Machine-learning estimates, not calculations

compound; case; functional; association energy for C_Hf(+2) + P_Hf(+1) → C_Hf–P_Hf(+3) [eV]
polar orthorhombic HfO2; C substituting for Hf immediately neighbouring P occupying one Hf site; ML-predicted HSE06; 1.22